Within ML-r2SCAN, a neutral O-site vacancy in YSiO3 (P-31m) (O-rich) is found to have a defect formation enthalpy ΔH_f of 6.12 eV.

Within ML-r2SCAN, CaTc2Sn2 (I4/mmm) is found to have a predicted bandgap of 0.00 eV.

Within ML-r2SCAN+rVV10, the RuAl(110)–monolayer GaSe interface is found to have a rigid work of separation of 1.09 J m-2.

K2Ca(SeO3)2 (P1) was studied in ML-HSE06, where its predicted bandgap equals 5.74 eV.

V6PtP (Pm-3) was studied in ML-r2SCAN, where its predicted bandgap equals 0.00 eV.

Within ML-r2SCAN+rVV10 with HSE06 band edges, Na2Se(110) (Fm-3m)/Cs2HgO2(101) (I4/mmm) is found to have a valence-band edge of Na2Se above that of Cs2HgO2 of 0.88 eV.

HfSnO4 (Cmmm) was studied in ML-r2SCAN, where its ion-clamped dielectric constant equals 4.19.

MnPO4 (Cmmm) was studied in ML-PBEsol+U, where its ion-clamped dielectric constant equals 5.49.

an amorphous La0.8Hf0.2O1.37N0.15 gate dielectric on GaN was studied in ML-r2SCAN with hybrid band edges (remark: a learned potential made the glass; this method failed a lab check), where its conduction-band edge of La0.8Hf0.2O1.37N0.15 above that of GaN equals 1.49 eV.

RbAlTe2 (I4/mcm) was studied in ML-r2SCAN, where its isotopically pure average lattice thermal conductivity at 300 K (r2SCAN, BTE) equals 1.89 W/(m K).

Within ML-r2SCAN, the YAu/amorphous SiO2 interface (remark: a learned potential made the glass; this method failed a lab check) is found to have an effective workfunction Φ_eff of 3.34 eV.

NbMoSn2 (R-3m) was studied in ML-r2SCAN, where its bulk modulus equals 124 GPa.